| Compound | Space group | Case | Functional | Result |
|---|---|---|---|---|
| tetragonal Pb₂Zr₆SrBa₇O₂₄ | I4mm, No. 107 | - | ML-DFT (r2SCAN) | CBM effective mass 0.54 m_0 |
| W3VTe2Se2O4 | P3m1 | - | ML-r2SCAN+rVV10 | E_form -1.28 eV/atom |
| rhombohedral Cd₃Rb₆SO₂F₆ | R3m, No. 160 | - | ML-hybrid DFT (HSE06) | predicted VBM–CBM gap 2.50 eV |
| cubic In₈Mg₁₉N₇ | Fm3̄m, No. 225 | neutral nitrogen-site vacancy (V(N)), N-rich limit | ML-DFT (r2SCAN) | E_form 2.87 eV |
| AgCdAlS3 | Cm | (010) surface, from the bulk band edges | ML-hybrid DFT (HSE06) | VBM depth below vacuum 6.21 eV |
| monoclinic Sc₃₂Li₄Si₉Ge₁₃ | P2₁/m, No. 11 | - | ML-DFT (r2SCAN) | rigidity modulus 59 GPa |
| C16H10ClN3O2Zn | P21/m | - | ML-DFT (r2SCAN) | E_form -0.15 eV/atom |
| Mg in the Ni matrix (T = 450 K) | - | - | ML-DFT (r2SCAN) | grain boundary segregation free energy -0.59 eV |
| tetragonal Pd₂La₂Sb | P4/mbm, No. 127 | - | ML-DFT (r2SCAN) | rigidity modulus 25.3 GPa |
| orthorhombic TlGdC₂O₆ | C222, No. 21 | - | ML-hybrid DFT (HSE06) | predicted VBM–CBM gap 5.68 eV |
| tetragonal AuK₅C₄SeN₃ | P4, No. 75 | - | ML-DFT (r2SCAN) | m_h* 2.98 m_0 |
| Ba5Mn5Sb4As6O40 | C2/m | - | ML-r2SCAN+U and HSE06 | ε_s 11.4 |